Formula	Space group	Case	Functional	Remark	Result
Sr2TaSeO6	I4/m	T = 300 K	ML-r2SCAN+U	-	lattice component of thermal conductivity (κl) 2.46 W/m-K
TmPdSn intermetallic	Pnma	-	ML-r²SCAN	-	transverse speed of sound 1.98 km s⁻¹
Ac3BiO3 (actinium bismuth oxide)	C2/m	-	ML-r²SCAN	-	estimated change in the smallest direct energy gap per unit volumetric strain -1.46 eV
Ag6SeSF2	P-1	-	ML-r2SCAN + SOC	-	conduction-band spin splitting Δc 0.0 meV
YScAgGa intermetallic	Amm2	-	ML-r²SCAN	-	resistivity–mean free path product along the best axis 13.8 ×10⁻¹⁶ Ω m²
OSi3As2	P1	-	ML-HSE06	-	estimated smallest direct band-gap energy Eg,dir 1.34 eV
La6Al7Zn14Fe15 intermetallic	I4/m	-	ML-r²SCAN	-	P(EF) -16 %
BeZn12Hg5Te18 (beryllium zinc mercury telluride)	P3m1	-	ML-r2SCAN+rVV10	-	vibrational Helmholtz energy A_vib at 100 K 13.7 meV atom⁻¹
Sr21Ag28HgSb30 (strontium silver mercury antimonide)	Cm	-	ML-r2SCAN+rVV10	-	imaginary permittivity ε″ at 633 nm 11.9
BaLa2MnO6 (barium lanthanum manganese oxide)	Pmmn	-	ML-r2SCAN+U	-	energy gain of the FM state over the most stable alternative spin configuration -6 meV per magnetic atom
N11H8S4	P-1	-	ML-r2SCAN+rVV10	-	elastic stiffness constant C66 12.9 GPa
Mg3Au4Sn4	Immm	-	ML-r²SCAN	-	transverse speed of sound 1.24 km s⁻¹
KPt2Mg3 intermetallic	Cmcm	-	ML-r²SCAN	-	interband ε2 at 0.75 eV 39.0
MgZr4Zn5	P4/mmm	-	ML-r²SCAN	-	elastic stiffness constant C44 68.5 GPa
Fe4Cu3Ge3Sb6As6	I-42d	-	ML-r²SCAN	-	interband ε2 at 2 eV 24.1
SrEr2Ag2Cl10 (strontium erbium silver chloride)	P-1	-	ML-r2SCAN+rVV10	4f levels left out	estimated smallest same-k valence-to-conduction gap with SOC 3.76 eV
LaWMoSi2C	Pmmm	-	ML-r²SCAN	-	interband ε2 at 3 eV 15.3
Cs3FeS3 (cesium iron sulfide)	R3m	-	ML-r2SCAN+rVV10	-	maximum phonon wavenumber 368 cm^-1
CsSrAsO3	P2_13	-	ML-r²SCAN	-	mean phonon frequency 257 cm^-1
NiMg2Pd intermetallic	P4/mmm	-	ML-r²SCAN	-	width of the magnon spectrum 298 meV
BaHBr(001)/Ta3N5(001) heterostructure, lattice match 2	-	-	ML-r2SCAN+rVV10 with HSE06 band edges	-	conduction band discontinuity ΔEc (positive if higher in BaHBr) 0.89 eV
Y2OS2	P21/c	at 300 K	ML-r²SCAN	-	frequency below which phonons contribute 50% of κL 55.7 cm^-1
NaLa2Al5Si9 (sodium lanthanum aluminum silicide)	R3	-	ML-r²SCAN	-	Debye temperature θD 433 K
Cs2CaH4 (cesium calcium hydride)	Pnma	-	ML-r²SCAN	-	estimated bandgap volume deformation potential αV 0.30 eV